ML-r2SCAN+rVV10 with HSE06 band edges gives a W monovacancy (V_W) in GeO5W in Ima2, no. 46 (remark: further charges may be stable) an ε(0/-) − Ev of 1.9 eV.
ML-r2SCAN+rVV10 gives 1L SnSe2 in contact with NbN(100) an unrelaxed work of separation W_sep of 2.3 J/m^2.
ML-HSE06 hybrid DFT predicts that AlCsFeSn3Te3 in Pm, no. 6 has a predicted bandgap energy of 0.7 eV.
ML-r2SCAN, quasi-harmonic to first order predicts that Ba2Ca3O5 in P21/m has a mean linear thermal expansion coefficient at 300 K from r2SCAN of 14 ppm/°C.
ML-HSEsol predicts that Na3Np3ZrS8 in R-3m has a predicted bandgap energy of 0.9 eV.
ML-r2SCAN meta-GGA predicts that Au2PtSc8 in C2/m, no. 12 has a bulk elastic modulus of 86 GPa.
ML-r2SCAN+rVV10 predicts that the (010) surface of SrCaTi2O6 in Amm2 has an ionisation energy of 6.4 eV.
ML-r2SCAN meta-GGA predicts that Ta14AuS2 in R-3 has an enthalpy of formation of -0.3 eV atom⁻¹.